TbNi2Ge2 (I4/mmm) was studied in ML-r²SCAN, where its elastic constant (C33) equals 198 GPa.
Within ML-r2SCAN+rVV10, MoIn6Al7Sb6As7F (R3) is found to have a net magnetic moment of 0.009 μB/atom.
NaCu3O4 (P42/m) was studied in ML-r²SCAN, where its widest phonon gap equals 27 cm-1.
Within ML-r²SCAN, Ba3CaHf4O12 (Pbca) is found to have a hole Frohlich coupling of 4.8.
Within ML-r²SCAN, Fr2ThBr5Cl (I4mm) is found to have a r2SCAN gap without the coupling of 4.48 eV.
Sc2MnCu (P21/m) was studied in ML-r²SCAN, where its elastic constant (C66) equals 42.5 GPa.
Within ML-r²SCAN, La4MnOSe6 (P63mc) is found to have an estimated least direct gap slope with log volume of 1.92 eV.
CuInAlTeSe3 (P1) was studied in ML-r2SCAN+rVV10, where its vibrational free energy (298 K) equals -36 meV/atom.
Be(0001) deposited on LiNbO2(0001) was studied in ML-r2SCAN+rVV10, where its interface dipole equals 3.56 eV.
Within ML-r²SCAN, Ba9Gd2In6O21 (Pbca) is found to have an estimated least direct gap slope with log volume of -2.73 eV.
Mg2BIr3Ge4 (P-4m2) was studied in ML-r²SCAN, where its reflectance (633 nm) equals 54.7 %.
La2Pt4ZnGa3 (P-4m2) was studied in ML-r²SCAN, where its cohesive energy equals 5.09 eV/atom.
Within ML-r2SCAN + spin-orbit coupling, Rb2NaAlN2 (Ibam) is found to have a conduction spin splitting coefficient α of 0.0000 eV Å.
Within ML-r²SCAN, NaLaBiSb3O11 (P23) is found to have an estimated least direct gap slope with log volume of -5.81 eV.
Within ML-r²SCAN, Au3Zn2Al (P-3m1) is found to have a daylight through a 10 nm film of 16.9 %.
Mn2Ga2O7 (Pm) was studied in ML-r2SCAN+rVV10, where its volume equals 10.14 Å³/atom.